Surrogate-model predictions

## alpha-quartz SiO2 (P3221), Sc on Si's site next to Sn on Si's site
ML-HSE06 results
remark: shallow levels aren't counted
(+1/0) charge transition level above the VBM: 0.49 eV